These calculated values have been blurred a little, so none is exact.

With the approximate r2SCAN+rVV10 functional, the rigid work of separation for a V(100) contact to monolayer WSe2 (remark: the sheet didn't stay whole) works out to 2.2 J m-2.
The approximate r2SCAN+rVV10 number for the rigid work of separation of a Ti3C2Cl2 contact to monolayer SnSe is 0.05 J m-2.
With exchange and correlation described by approximate r2SCAN meta-GGA, the unrelaxed work of adhesion for FeIr on amorphous HfO2 (remark: a learned potential made the glass) is about 1.94 J m-2.
Approximate r2SCAN meta-GGA puts the unrelaxed work of adhesion for crystalline TaTiN2 on amorphous ZrO2 with 4.5 O/nm² between them (remark: a learned potential made the glass) at about 4.08 J m-2.
At the approximate r2SCAN+rVV10 level, the rigid work of separation for a Cr(110) contact to monolayer GeS (remark: the sheet didn't stay whole) is about 4.81 J m-2.
As for crystalline Pt3Mo on amorphous HfO2 with 7 O/nm² between them (remark: a learned potential made the glass), the unrelaxed work of adhesion with approximate r2SCAN meta-GGA comes out at about 2.52 J m-2.
Using approximate r2SCAN+rVV10, we find that the rigid work of separation for a Rh(100) contact to monolayer MoSSe (S side down) is 2.11 J m-2.
The approximate r2SCAN+rVV10 functional places the rigid work of separation for a ZrSiS contact to monolayer GaS at 0.2 J m-2.
According to approximate r2SCAN meta-GGA, the unrelaxed work of adhesion for Rh3Ir on amorphous ZrO2 (remark: a learned potential made the glass) equals 1.8 J m-2.
